Surrogate-model predictions

Ac (111) (Fm3̄m)/Co₂MnSn (110) (Fm3̄m) by surrogate r²SCAN+rVV10 → separation work 2.47 J m-2
Na (110) (Im3̄m)/HfB₁₂ (100) (Fm3̄m) by surrogate r²SCAN+rVV10 → separation work 1.55 J m-2
SrNbO₃ (100) (Pnma)/Mg (0001) (P6₃/mmc) by surrogate r²SCAN+rVV10 → separation work 1.09 J m-2
Cd(0001) on Si-ended La2SiO5(010) (X1 oxyorthosilicate structure) by surrogate r²SCAN+rVV10 (remark: this method failed a lab check: a work of adhesion's change between two substrates) → ideal work of separation (W_sep) 0.43 J m-2